Estimates, from a fitted model

For each compound: ML-estimated volume per atom [Å³]; ML-estimated formation enthalpy per atom [eV atom⁻¹]; ML-estimated thermal expansion coefficient [10⁻⁶ K⁻¹]; ML-estimated temperature of fusion [K]; ML-estimated room-temperature thermal conductivity [W/(m K)]
Nb8Na4GeP4O34: 13.1 -2.67 8.0 1400 1.96
GaHgSb: 26 -0.08 15 570 5.8
Si2Pt: 15.5 -0.44 10 1400 30.1
FeSbF4: 14.5 -2.26 16 880 1.46
AuRb2NaF6: 16.5 -2.31 30 890 1.15
ZrTe3Se8: 28 -0.36 16 850 0.84
orthorhombic Cl2Nd3O13 (Pnma, No. 62): 13.7 -1.70 23 960 1.66
Al2.6Y0.4P2H14O15F3: 8.7 -2.00 19 740 1.74